CdAcAsSe (I4̄m2, no. 119) was studied in ML-DFT (r2SCAN), where its optical birefringence equals 0.117.

CuPd₃Sr₂Si₄ (P3m1, no. 156) was studied in ML-DFT (r2SCAN), where its lowest principal unscreened plasma frequency equals 3.19 eV.

Within ML-r²SCAN+rVV10, Sb4Te3Se3 (Cm) (at 300 K) is found to have a 90% quantile of the κL-weighted phonon frequency distribution of 90 1/cm.

Within ML-hybrid DFT (HSE06), Co₄Nb₃Ra₃O₁₇ (P1̄, no. 2) is found to have an index of refraction (n) of 2.24.

VNi₆O₈ (Fm3̄m, no. 225) was studied in ML-r²SCAN+U, where its maximum local magnetic moment equals 1.68 μ_B.

Within ML-HSE06+D3, cobaltic fluoride (Pnma, no. 62) is found to have a magnetization M of 0.000 Bohr magnetons per atom.

Y2Fe3Mo3W2O20F5 (P-1) was studied in ML-hybrid DFT (HSE06), where its index of refraction (n) equals 1.95.

CdMg₂Se₃ (Cc, no. 9) was studied in ML-r²SCAN and r²SCAN+rVV10, where its index of refraction (n) equals 2.21.